compound & space group & theory & result \\
\hline
La2YInO6 & P21/c & ML-DFT-r2SCAN & r2SCAN-calculated ε_inf 4.36 \\
SrCa3P2N6 & P-3m1 & ML-DFT-HSE06 & electronic dielectric constant 4.10 \\
Ru4GeSi3 & R3 & ML-r²SCAN and r²SCAN+rVV10 & electronic dielectric constant 24.6 \\
NbCsB2O6 & Pmn21 & ML-DFT-r2SCAN & electronic dielectric constant 3.22 \\
AuLi3Te2 & Ibam & ML-DFT-HSE06 & electronic dielectric constant 6.10 \\
BaLaY3Si3O13 & P63 & ML-DFT-r2SCAN & electronic dielectric constant 3.47 \\
Rh4Er3YSr12O24 & P63/mmc & ML-DFT-HSE06 & electronic dielectric constant 3.96 \\
Zn3Hg2Se3S2 & C222 & ML-DFT-r2SCAN & r2SCAN-calculated ε_inf 7.60 \\
CrClON & Pmc21 & ML-r²SCAN and HSE06 & electronic dielectric constant 4.47 \\
CaMnSe2 & P-3m1 & ML-r²SCAN and r²SCAN+rVV10 & electronic dielectric constant 6.54 \\
Ti3Si3Pb8S14 & P-1 & ML-r²SCAN and r²SCAN+rVV10 & electronic dielectric constant 11.5 \\
VLaTeO6 & P21 & ML-DFT-r2SCAN & r2SCAN-calculated ε_inf 4.35 \\
1:2 ordered perovskite Ta2MgBa3O9 & - & ML-DFT-r2SCAN & electronic dielectric constant 4.23 \\
Be27Si4Sb2P16 & P21 & ML-r²SCAN and r²SCAN+rVV10 & electronic dielectric constant 11.8 \\
V2Cu2O7 & P21/c & ML-r²SCAN+U and HSE06 & electronic dielectric constant 4.36 \\
Na4Si2S7 & Pnnm & ML-DFT-r2SCAN & electronic dielectric constant 3.72 \\
K2MnO4 & Pnma & ML-DFT-HSE06 & electronic dielectric constant 2.83 \\
TiGe2O6 & C2/c & ML-DFT-HSE06 & electronic dielectric constant 3.47 \\
GaRa3SbO7 & Pnma & ML-DFT-r2SCAN & r2SCAN-calculated ε_inf 3.91 \\
Fe4NiMgO8 & R3m & ML-DFT-HSE06 & electronic dielectric constant 4.79 \\
ScNb3As6O24 & R3 & ML-DFT-r2SCAN & electronic dielectric constant 3.46 \\
Ge4TeS3 & P-1 & ML-DFT-r2SCAN & r2SCAN-calculated ε_inf 13.3 \\
TiGaP2O7 & P21 & ML-r²SCAN+U and HSE06 & electronic dielectric constant 2.95 \\
KNiSbTe2O8 & P-1 & ML-DFT-HSE06 & electronic dielectric constant 3.57 \\
TiTe2O6 & P21/c & ML-DFT-r2SCAN & electronic dielectric constant 4.58 \\
Pb2SnTh2Sr2O12 & P-1 & ML-DFT-HSE06 & electronic dielectric constant 4.25 \\
Li2CdSm2(ThN2)5 & C222 & ML-DFT-r2SCAN & r2SCAN-calculated ε_inf 7.93 \\
HfBa3F10 & Cmcm & ML-r²SCANh & electronic dielectric constant 2.37 \\
Sr5N2S2 & C2/m & ML-DFT-r2SCAN & electronic dielectric constant 5.24 \\
Zn5O7 & Cm & ML-DFT-HSE06 & electronic dielectric constant 3.76 \\
Mn2Sc7MgHo21Te45 & R-3 & ML-DFT-r2SCAN & r2SCAN-calculated ε_inf 9.1 \\
CoSrF4 & I4/mcm & ML-DFT-HSE06 & electronic dielectric constant 2.21 \\